Machine-learning estimates, not calculations

Crystal  Space group  System  Theory  Result
SiC  -  +1 state of Ta(i), 4H  ML-r2SCAN  diffusion barrier 2.41 eV
BeO  -  interstitial In atoms [+3], wurtzite  ML-predicted r2SCAN  migration barrier 1.81 eV
GaSb  F-43m  Cd hopping via vacancies, zinc-blende, on Ga's site, paired with a vacancy of Ga, charge -4  ML-estimated r2SCAN  migration barrier 1.99 eV
zinc-blende GaP  -  F on interstitial sites, q = +1  estimated HSE06  energy barrier for diffusion (excluding formation) 1.95 eV
InP  F-43m  +2 state of diffusing Cd interstitials, zinc-blende  estimated r2SCAN  migration barrier 0.83 eV
In2O3  Ia-3  Cl_O + V_O complex with charge +1, bixbyite  estimated HSE06  migration barrier 2.75 eV
Al2O3  R-3c  bromine migration by the interstitial mechanism, corundum, charge +3  ML-estimated r2SCAN  diffusion barrier 2.69 eV
polar orthorhombic HfO2  -  mobile interstitial Co with charge +2  ML-estimated HSE06  energy barrier for diffusion (excluding formation) 2.86 eV
ZnS  F-43m  Pt interstitial with charge +1, zinc-blende  ML-estimated r2SCAN  kinetic barrier to long-range diffusion 0.47 eV
ZnO  P63mc  migration of interstitial chromium, wurtzite, charge +1  ML-estimated HSE06  long-range migration barrier 0.74 eV
AlAs  F-43m  P migration by the interstitial mechanism, zinc-blende, charge +1  estimated r2SCAN  diffusion barrier 0.86 eV
ZnSe  F-43m  Sn migration by the interstitial mechanism, zinc-blende, charge 0  surrogate r2SCAN  migration energy 0.67 eV
diamond  -  As_int with charge +1  ML-predicted r2SCAN  activation energy for migration 4.57 eV
MgO  -  C(i) in charge state -2, rock-salt  ML-estimated HSE06  migration energy 2.28 eV
YF3  -  Sb on interstitial sites in the +3 charge state, orthorhombic  ML-estimated HSE06  migration energy 1.72 eV
GaN  P63mc  Mn_Ga–V_Ga pair in the +1 charge state, wurtzite  ML-r2SCAN  kinetic barrier to long-range diffusion 2.7 eV
Si  -  Zr interstitial [+2], diamond-cubic  ML-HSE06  diffusion barrier 1.77 eV
CoSi2  Fm-3m  Bi migration by the vacancy mechanism, fluorite-type, on Co's site, paired with a vacancy of Co  ML-predicted r2SCAN  migration barrier 2.96 eV
Sc2O3  Ia-3  interstitial Hf atoms, q = 0, bixbyite  ML-r2SCAN  migration energy 1.98 eV
Ge  Fd-3m  Hf_Ge-V_Ge pair carrying total charge 0, diamond-cubic  ML-predicted HSE06  rate-limiting migration barrier 1.8 eV
SnO2  P42/mnm  +2 state of Hf interstitial, rutile  estimated r2SCAN  energy barrier for diffusion (excluding formation) 1.71 eV
zinc-blende BAs  -  Be_B-V_B pair with charge +2  ML-predicted r2SCAN  migration barrier 3.07 eV
BN  P63/mmc  interstitial chromium diffusion, hexagonal, charge +3  estimated r2SCAN  rate-limiting migration barrier 0.88 eV
rock-salt TaC  -  Sn_C-V_C pair  surrogate r2SCAN  migration enthalpy 4.84 eV